{"formula": "PrZrIr", "sg": "P4/nmm", "xc": "ML-r2SCAN", "hyperbolic bandwidth [eV]": 0.000}